Machine-learning estimates, not calculations

We ran estimated HSE06 on Be on Si's site next to Be on Si's site in diamond cubic Si (Fd-3m) and found that its pairing energy ((Be(Si)-Be(Si))^- from Be(Si)^2- + Be(Si)^2- + 3 h⁺, energy released on pairing) is -0.15 eV. When Ag on Zr's site next to interstitial F in monoclinic ZrO2 (P21/c) is calculated with estimated HSE06, the pairing energy ((Ag(Zr)-F(i))^4- from Ag(Zr)^3- + F(i)^-, energy released on pairing) is -0.04 eV. When a Ge substitutional on Si complexed with a Ge substitutional on Si (Ge(Si)–Ge(Si)) in 3C-silicon carbide (F-43m, cubic) is calculated with estimated HSE06, the pairing energy (Fermi level at the valence band maximum, energy released on pairing) is -0.06 eV. When a Cd substitutional on Si complexed with a Si-on-Hf antisite (Cd(Si)–Si(Hf)) in zircon-type hafnium orthosilicate is calculated with ML-HSE06, the pairing energy ((Cd(Si)-Si(Hf))^4- from Cd(Si)^2- + Si(Hf)^2-, energy released on pairing) is -0.72 eV. We ran ML-estimated HSE06 on a Cu substitutional on Ge complexed with a Ti substitutional on Ge (Cu(Ge)–Ti(Ge)) in rutile germanium oxide and found that its pairing energy ((Cu(Ge)-Ti(Ge))^2- from Cu(Ge)^2- + Ti(Ge)^0, energy released on pairing) is 0.29 eV. We ran surrogate HSE06 on a Ga substitutional on P complexed with a P monovacancy (Ga(P)–V(P)) in zinc-blende indium(III) phosphide (F-43m, cubic) and found that its pairing energy ((Ga(P)-V(P))^3+ from Ga(P)^+ + V(P)^2+, energy released on pairing) is 0.46 eV. We ran estimated HSE06 on a vacancy of Hf next to interstitial Cu in monoclinic HfO2 (P21/c) and found that its pairing energy (Fermi level at the host's own trapped hole's level, energy released on pairing) is 0.73 eV. When a Cu substitutional on Zn complexed with the Fe interstitial (Cu(Zn)–Fe(i)) in wurtzite zinc(II) oxide is calculated with estimated HSE06, the pairing energy (Fermi level at the valence band maximum, energy released on pairing) is 0.39 eV. When N on O's site next to Na on Hf's site in HfZrO4 (Pc) (an ordered alloy) is calculated with surrogate HSE06, the pairing energy ((N(O)-Na(Hf))^0 from N(O)^3+ + Na(Hf)^3-, energy released on pairing) is 2.57 eV. We ran ML-HSE06 on Be on C's site next to interstitial Na in C (Fd-3m) and found that its pairing energy (Fermi level at the conduction band minimum, energy released on pairing) is 3.11 eV. We ran estimated HSE06 on a Ge substitutional on Si complexed with a P substitutional on Si (Ge(Si)–P(Si)) in α-quartz silicon dioxide (P3221, trigonal) and found that its pairing energy ((Ge(Si)-P(Si))^+ from Ge(Si)^0 + P(Si)^+, energy released on pairing) is 0.09 eV. We ran ML-predicted HSE06 on As on Ge's site next to a vacancy of Ge in zinc-blende SiGe (F-43m) (an ordered alloy) and found that its pairing energy (neutral pair from neutral constituents, energy released on pairing) is 1.12 eV.